Surrogate-model predictions

crystal & space group & case & functional & remark & transition level above valence band (+2/+1) [eV] \\
\hline
wurtzite AlN & P63mc & Mn on Al's site next to interstitial N & estimated DFT-HSE06 & shallow levels aren't counted & 0.57 \\